Surrogate-model predictions

monoclinic HfO2 (space group P21/c), Ni_i defect with a single Ag atom replacing Hf as its nearest neighbour; surrogate HSE06; binding energy (Fermi level at mid-gap): 1.88 eV